Estimates, from a fitted model

Each compound, then its ML-estimated forbidden gap [electronvolts]
Ta7PrCa2P4O31 = 4.26
BiS0.59Se0.41I [Pnma, orthorhombic] = 1.37
CrReS6Sr2 = 0.72
Ba2InSb0.25Bi0.75Se5 = 1.81
In7TlCaTe8S4 = 1.34
K2.82Ag0.18Al2Si4O13 = 5.47
RbBTeSeO7 = 3.87
BaSeS3 = 2.40